ML-r2SCAN predicts that Nb2AlB6 [P6/mmm] (remark: without LO-TO splitting) has a highest optical phonon frequency at Γ of 857 1/cm.

ML-r2SCAN predicts that ZrCu4Ag [No. 216] has a plasma frequency of 3.92 eV.